Predictions of a model fitted to DFT for possibly hypothetical materials

When Ga (010) on top of SrF2 (111) (fluorite type) is calculated with ML-r2SCAN+rVV10 with HSE06 band edges, the n-type Schottky barrier height is 3.5 eV. When a 4H-SiC channel with an a-Hf0.9Zn0.1O1.63N0.18 dielectric is calculated with ML-r2SCAN with hybrid band edges (remark: a learned potential made the glass; this method failed a lab check), the conduction band offset (insulator relative to the semiconductor) is 0.6 eV. When the (100) surface of thulium rhenium silicide (Tm2Re3Si4) (space group P2_1/c) is calculated with ML-RPBE, the DFT (RPBE) adsorption energy for C* is 2.3 eV. We ran ML-r²SCAN on K2BiPaO6 (space group R3) and found that its mh* is 4 m_e. When HfTi3Ge3C (space group I4/m) is calculated with ML-r²SCAN, the direction-averaged coefficient of linear thermal expansion (CLTE) at 300 K is 9 ppm/K. We ran ML-HSE06 + SOC on the AlP1−xSbx (x = 0.5625)/ZnSe interface, pseudomorphic on GaAs(001) (remark: this method failed a lab check) and found that its conduction band offset (second layer relative to the first layer) is 0.0 eV. We ran ML-r2SCAN+rVV10 on P-6m2 GaSe(0001) on R3m InSe(0001) (remark: this method failed a lab check) and found that its interface separation energy is 0.2 J m⁻². We ran ML-r2SCAN+rVV10 on rubidium dysprosium telluride (RbDyTe2) (space group R-3m) (temperature: 300) and found that its isotopically pure average lattice thermal conductivity at 300 K (r2SCAN, BTE) is 2.6 W/m-K. We ran ML-HSE on the (112) surface of AgFeCr2O8 (space group C2/m) (from the bulk band edges) and found that its ionisation energy is 8.0 eV. We ran ML-r²SCAN on NbAl2Ni4Rh (space group Cmmm) and found that its modulus of elasticity in shear is 75 GPa. We ran ML-r²SCAN on the Y-Rh-Zn compound Y3RhZn2 (space group Cmmm) and found that its ωp is 3.9 eV. When a cubic ZrO2 (111)/monoclinic ScNbO4 (010) heterostructure is calculated with ML-r2SCAN+rVV10 with HSE06 band edges, the valence band offset (film relative to the substrate) is 0.6 eV.